Rough figures, taken from calculations and perturbed at random.

We report the approximate HSE06 hybrid DFT energy of the highest saddle point for an impurity jump for the Si–vacancy pair moving on the Zr sublattice in monoclinic zirconia (P2_1/c, 4- charge state) as 4.11 eV.
The conduction band lineup (film measured from the substrate) that approximate r2SCAN+rVV10 with HSE06 band edges assigns to orthorhombic CsO(010)/orthorhombic GeS(100) is 1.01 eV.
The approximate HSE06 hybrid DFT prediction for the E_bind (neutral defects, energy cost of separating the pair) of Al substituting for La adjacent to Y substituting for La (AlLa–YLa) in hexagonal lanthanum oxide (P-3m1) is about 0.7 eV.
The approximate r2SCAN meta-GGA functional places the ΔG_seg (bulk → GB) for Mg dissolved in Ti at 900 K at 0.0 eV.
For Ge substituting for Si adjacent to the H interstitial (Ge_Si–H_i) in β-silicon nitride, the approximate PBE0 (1+/1-) transition level above the valence band is about 3.48 eV.
Note on the Se–vacancy pair moving on the S sublattice in bulk 2H-molybdenum disulfide (P6_3/mmc, neutral charge state) (remark: At the highest saddle the closed shell isn't the lowest electronic state; If the spin changes on the way, to 2 unpaired electrons, the barrier in r2SCAN could be as low as 2.49 eV; If the spin changes on the way, to 2 unpaired electrons, the barrier in HSE06 could be as low as 2.41 eV): Em (3D, upper bound) with approximate r2SCAN meta-GGA is about 5.10 eV.
Going by approximate HSE06 hybrid DFT, the E_bind (neutral defects, energy cost of separating the pair) for Al substituting for Hf adjacent to an O vacancy (AlHf–VO) in polar orthorhombic hafnium oxide (Pca2_1) should be about 3.91 eV.
For reference, the approximate r2SCAN meta-GGA formation energy ΔEf per vacancy for the Si–vacancy pair moving on the Ta sublattice in bcc tantalum (Im-3m) is 2.95 eV.
We consider the Ge/Si0.25Ge0.75(001) heterojunction with an interfacial Ge or Si atom replaced by B (0.79×10¹⁴ per cm²) (remark: the alloy is an ordered stand-in), for which the approximate r2SCAN meta-GGA segregation energy from bulk Si0.25Ge0.75 is -0.10 eV.
Here the activation barrier for migration along the (0 0 1) plane (upper bound) for Ar diffusing interstitially in ordered crystalline IGZO (P2/m, neutral charge state) is given by approximate r2SCAN meta-GGA as 1.23 eV.
At the approximate r2SCAN meta-GGA level, the substitutional impurity energy on the gallium site in the second atomic plane of GaAs, referenced to the principal interface site for Si in place of Al or Ga at the interface of AlAs on GaAs(001) (1.56×10¹⁴ per cm²) is about 0.00 eV.
As for the Ca–vacancy pair moving on the Zn sublattice in zinc selenide (2- charge state) (remark: The r2SCAN search in 128 sites also met a path whose top is at only about 1.3 eV), the ΔEm for 3D migration with approximate r2SCAN meta-GGA comes out at about 1.71 eV.
For the cubic PbTe(100)/tetragonal Ba2ZrO4(001) interface, the approximate r2SCAN+rVV10 W_sep is 0.53 J/m^2.
We consider Ge substituting for Si adjacent to a Si vacancy (GeSi–VSi) in alpha-quartz silica (remark: Ge_Si–v_Si(-4) has rearranged away from the named sites; Ge_Si–v_Si(-4) may not be converged; Ge_Si–v_Si can rearrange into a lower defect; v_Si(-4) may not be converged), for which the approximate HSE06 hybrid DFT E_bind (Ge_Si⁰ + V_Si⁴⁻ -> (Ge_Si–V_Si)⁴⁻, energy cost of separating the pair) is about 0.9 eV.
The approximate r2SCAN with HSE06 band edges hole Schottky barrier for the Sc3Si5–AlGaN2(000-1) interface (remark: this method failed its lab check) is 2.10 eV.
Note on the rhombohedral Bi(01-15)/PbFCl-type BaHBr(001) interface (remark: this method failed a lab check: work of separation): W_sep with approximate r2SCAN+rVV10 is 0.42 J/m^2.
The short answer is that the approximate r2SCAN meta-GGA lowest obtained energy ΔE_min at 4.77 Å defect spacing and charge +2, measured from the closest-pair configuration for Cl on S's site next to F on S's site in 2H-MoS2 (P63/mmc) (remark: Cl_S–F_S(+2) has its parts in two layers) is 0.03 eV.
